Rough figures, taken from calculations and perturbed at random

monoclinic HfO2, Zr occupying one Hf site in the first coordination shell of the Sr-on-Hf substitution
functional: approximate HSE06
remark: the host may rearrange around Sr_Hf–Zr_Hf(+1)
thermodynamic charge transition level (+1/0) from the valence band: 0.42 eV

alpha-Al2O3, complex of an extra H atom between lattice sites and C on the Al sublattice at nearest-neighbour separation
functional: approximate HSE06
remark: C_Al–H_i(+2) may not be converged
energy released by the reaction C_Al(+1) + H_i(+1) → C_Al–H_i(+2): 1.54 eV